ML estimates for possibly hypothetical materials:

Crystal  Space group  System  Theory  Remark  Result
rhombohedral HfNa₂O₃  R3̄  substitutional magnesium impurity at the hafnium site (MgHf)  ML-HSE06  further charges may be stable  (0/-) acceptor level above the valence band 1.19 eV
amorphous In53Al41Si6 oxide  -  -  ML-r²SCAN+rVV10  a learned potential made the glass  mass per unit volume 5.22 g/cm³
orthorhombic MnGeO₄  Pnma  -  ML-r2SCAN  -  me* 2.14 mₑ
Ta(110) on Mg-ended KMgF3(001) (cubic perovskite structure)  -  -  ML-r²SCAN+rVV10 with HSE06 band edges  -  φBn 3.54 eV
glassy MgTeS (atomic ratio Mg:Te:S = 10:59:31)  -  -  an ML model of a learned potential  -  density (d) 4.79 g/cm³
Sc2Mn4VZnCr2O16  C2  -  ML-r²SCAN+U+rVV10  -  me* 3.1 mₑ
interface of LaScO₃ with La₀.₅Y₀.₅Sc₀.₇₅In₀.₂₅O₃ (substrate: BaSnO₃(001))  -  -  an ML model of a dielectric-dependent hybrid+SOC  this method failed a lab check  valence band offset (LaScO₃ relative to La₀.₅Y₀.₅Sc₀.₇₅In₀.₂₅O₃) 0.00 eV
monoclinic SnCu₃Tl₃Ba₂Se₉  P2  -  ML-r²SCAN and r²SCAN+rVV10  -  static εr 21.5
TiN(001) on WO3(001) (monoclinic tungsten trioxide structure)  -  -  ML-r²SCAN+rVV10  this method failed a lab check  interfacial cleavage energy 1.32 J m⁻²
monoclinic Sn₃Sc₂BaO₁₀  P2₁/m  neutral scandium vacancy (VSc), in the scandium-rich limit  ML-r2SCAN  -  E_form 14.21 eV
CaPoO3  Pna21  -  ML-HSE06  -  estimated electronic band gap 4.14 eV
glassy Sn–Ta–Ti–O (18.2 at.% Sn, 8.6 at.% Ta, 5.1 at.% Ti and 68.1 at.% O)  -  -  ML-r2SCAN  a learned potential made the glass  εs 16.8
tetragonal HgZnS₄C₄N₄  I4̄  -  ML-r2SCAN  without LO-TO splitting  ω_max(Γ) 2195 cm-1
Mg3AsBr2Cl  P4/mmm  -  ML-HSE06  -  estimated electronic band gap 2.66 eV
amorphous W66In27Sc7 oxide  -  -  ML-r²SCAN with HSE06's shift  a learned potential made the glass; this method failed a lab check  estimated Tauc optical gap 4.15 eV
rhombohedral Bi  R3̄m  dilute-limit Si incorporation  ML-r²SCAN+rVV10  -  enthalpy of dissolution of the solute from its elemental form 1.23 eV
rhombohedral InCdPS  R3m  substitutional lithium impurity at the cadmium site (LiCd), under the most favorable growth conditions for the defect  ML-r²SCAN+rVV10 with HSE06 band edges  further charges may be stable  defect formation energy at mid-gap 0.72 eV
tetragonal NbYbO₄  I4₁/a  substitutional sulfur impurity at the oxygen site (SO)  ML-r²SCAN with HSE06 band edges  further charges may be stable  (+/0) donor level above the valence band 1.63 eV
cubic Pd₃Zr  Pm3̄m  (110)-oriented surface  ML-r2SCAN  -  surface energy per unit area 1.97 J m⁻²
glassy Zn–Sn–O (42.2 at.% Zn, 5.2 at.% Sn and 52.6 at.% O)  -  -  ML-r2SCAN  a learned potential made the glass  εs 13.0
trigonal Rb₃AlB₂O₆  P3̄m1  -  ML-r2SCAN  -  me* 0.52 mₑ
glassy Ge₃SiTe₆  -  -  ML-r²SCAN+rVV10  a learned potential made the glass  Young modulus 22.4 GPa
orthorhombic SrCaGe(101) deposited on Hg₄Ta₂O₉(0001) (P3̄c1)  -  -  ML-r²SCAN+rVV10 with HSE06 band edges  -  valence band offset (SrCaGe relative to Hg₄Ta₂O₉) 2.13 eV
tetragonal Zn₈Ni₄Zr  I4/mmm  -  ML-r2SCAN  -  ΔHf -0.25 eV per atom